These notes report only estimates from a machine-learned model of what the named methods would give, not calculations or measurements. Some random noise has been added.

The ML-estimated HSE06 data give the binding energy (cost of moving the two defects far apart, all species neutral) for the nearest-neighbour pair of N occupying one As site and substitutional Te on the As site in zinc-blende AlAs as 0.8 eV.
Our ML-estimated r2SCAN estimate of the segregation energy (final minus initial energy as the dopant leaves the semiconductor interior for the best interface site) for interstitial Cr at the buried interface of RhGe-covered Si(001) (remark: an idealized interface) is -1.8 eV.
In this work, the segregation energy per dopant atom for interstitial Mo at the buried interface of Hf5Ga3-covered Si(001) (remark: an idealized interface) at the ML-estimated r2SCAN level is -3.2 eV.
We report the ML-estimated r2SCAN relaxed work of separation (cost per unit area of detaching the film, with the impurity on the more favourable face) for Ga(010)/polar orthorhombic hafnia-type ZrO2(110) with B impurities at 1.1e15 cm⁻² between film and substrate (remark: not checked against measurements) as about 1.2 J/m2.
According to ML-estimated HSE06, the pair binding strength (energy by which the neutral pair lies below its separate neutral constituents) for an interstitial Cr atom and a single vanadium atom replacing Si side by side in α-quartz SiO2 equals 2.2 eV.
We consider a single Y atom replacing Zr paired with Ta on the Zr sublattice at nearest-neighbour distance in monoclinic ZrO2, for which the ML-estimated HSE06 neutral complex binding energy is 4.3 eV.
For the interface segregation energy for an extra C atom between lattice sites in the interfacial region of Pd5B2/Ge(001) (remark: an idealized interface), the ML-estimated r2SCAN value is -2.54 eV.
The predicted pair stabilization energy (energy saved by combining two neutral defects into a neutral complex) for a pair of adjacent defects in Ge comprising the S interstitial and one Au atom in place of a host Ge atom, using ML-estimated HSE06, is 1.0 eV.
Result for the Ni(001)/baddeleyite-type ZrO2(-111) stack with 9.0 atoms of F per square nanometre between the layers (remark: not checked against measurements), ML-estimated r2SCAN level, film-substrate work of separation (including relaxation, with the impurity remaining on the surface where it is more stable): 1.55 J/m2.
Going by ML-estimated HSE06, the pair binding strength (energy by which the neutral pair lies below its separate neutral constituents) for interstitial Cr in the first coordination shell of an interstitial Ti atom in litharge-type SnO should be about -0.6 eV.
Next is an overlayer of Au(111) on rock salt-type TiN(001) with 13.4 atoms of Mn per square nanometre at the buried interface (remark: this method has passed no lab check, and failed one on pairs that react), where ML-estimated r2SCAN+rVV10 puts the relaxed interfacial work of separation at 3.63 J/m².
